Machine-learning estimates, not calculations

estimated HSE06 predicts that a complex of Si occupying one O site and the Sc_Hf substitutional defect at nearest-neighbour separation in monoclinic HfO2 (remark: shallow levels aren't counted) has a transition level above valence band (+5/+3) of 2.25 eV.
ML-predicted HSE06 gives the C_Si-Ti_Si complex in 4H-SiC (remark: shallow levels aren't counted) a (0/-1) level measured from the valence band maximum of 2.83 eV.
ML-estimated HSE06 predicts that Sc on the Ga site next to Si at an As site in zinc-blende GaAs in F-43m has a stabilization energy of the pair in Sc_Ga(0) + Si_As(-1) → Sc_Ga–Si_As(-1) of -0.11 eV.
ML-HSE06 gives the In_Ga-Sn_Ga complex in wurtzite GaN a binding energy (positive if they attract) (In_Ga(0) + Sn_Ga(+1) → In_Ga–Sn_Ga(+1)) of -0.02 eV.
surrogate HSE06 predicts that a chlorine atom at an interstitial site paired with a Cu_i interstitial in silicon (remark: shallow levels aren't counted) has a ε(+1/0) above the valence band maximum of 0.7 eV.
ML-estimated HSE06 gives a complex of the Mg_Al substitutional defect and an extra Na atom between lattice sites at nearest-neighbour separation in α-Al2O3 (remark: shallow levels aren't counted) a transition level below conduction band (+1/0) of 7.74 eV.
surrogate HSE06 gives substitutional Li on the Al site in the first coordination shell of substitutional Fe on the Al site in wurtzite AlN (remark: shallow levels aren't counted) a transition level above valence band (+1/0) of 0.5 eV.
ML-estimated r2SCAN gives Ti_int, q = +1 in diamond a long-range migration barrier of 2.14 eV.
ML-estimated HSE06 predicts that the first-neighbour pair formed by the Be_In substitutional defect and N substituting for O in bixbyite In2O3 in Ia-3 (remark: shallow levels aren't counted) has a transition level below conduction band (+4/+3) of 1.43 eV.